Predictions of a model fitted to DFT for real and hypothetical materials (not simulated directly)

We ran ML-r2SCAN+rVV10 on AgInSe₂(110) with a TiPtGe(110) overlayer (remark: this method failed a lab check) and found that its ideal work of separation is 2.01 J m⁻².